# Approximate values from a learned model for possibly hypothetical materials (not calculations)

Within ML-hybrid DFT (HSE06), BiF<sub>4</sub>Ge<sub>2</sub>H<sub>12</sub>N<sub>3</sub>SnTe<sub>4</sub> [No. 160] is found to have a predicted bandgap energy of 1.32 eV. CH<sub>5</sub>N<sub>5</sub>O<sub>6</sub>MnS [No. 2] was studied in ML-hybrid DFT (HSE06), where its predicted bandgap energy equals 2.77 eV. Within ML-hybrid DFT (HSE06), Bi<sub>6</sub>O<sub>11</sub>Ti [No. 77] is found to have a predicted bandgap energy of 3.38 eV. In4GaAl3P8 [P1] was studied in ML-hybrid DFT (HSE06), where its predicted bandgap energy equals 2.35 eV. Within ML-hybrid DFT (HSE06), As<sub>2</sub>Ba<sub>2</sub>Bi<sub>11</sub> [No. 8] is found to have a predicted bandgap energy of 0.00 eV. Within ML-hybrid DFT (HSE06), BaGa<sub>2</sub>O<sub>3</sub>S [No. 40] is found to have a predicted bandgap energy of 4.28 eV. Within ML-hybrid DFT (HSE06), Au<sub>4</sub>Ca<sub>3</sub> [No. 148] is found to have a predicted bandgap energy of 0.00 eV. F<sub>2</sub>Ga<sub>2</sub>O<sub>4</sub>Pb [No. 62] was studied in ML-hybrid DFT (HSE06), where its predicted bandgap energy equals 2.48 eV. Br<sub>15</sub>Ce<sub>4</sub>IrK<sub>4</sub>Ni<sub>2</sub> [No. 164] was studied in ML-hybrid DFT (HSE06), where its predicted bandgap energy equals 2.32 eV. GeNb(BO3)2 [R-3] was studied in ML-hybrid DFT (HSE06), where its predicted bandgap energy equals 1.90 eV. Ca<sub>2</sub>Ir<sub>3</sub>MnO<sub>12</sub>Sr<sub>2</sub> [No. 6] was studied in ML-hybrid DFT (HSE06), where its predicted bandgap energy equals 0.05 eV. In<sub>2</sub>S<sub>5</sub>TbY<sub>6</sub> [No. 156] was studied in ML-hybrid DFT (HSE06) (remark: 4f levels left out), where its predicted bandgap energy equals 0.00 eV.